# Output of a DFT surrogate for known or invented materials

CaCoO(VO4) (space group C2/c), at 300 K
functional: ML-r²SCAN+U
90% thermal conductivity accumulation frequency: 368 cm⁻¹

NaLi3V4O8 (space group P-1)
functional: ML-r²SCAN+U shifted to the HSE06 gap
Abbe number (νd): 10.6

Mg9Cu2Ga (space group P4/mmm, no. 123)
functional: ML-DFT (r2SCAN)
universal anisotropy index A^U: 1.42

Zr2NbCo3 (space group Pnma, no. 62)
functional: ML-DFT (r2SCAN)
net magnetic moment μ: 0.001 Bohr magnetons per atom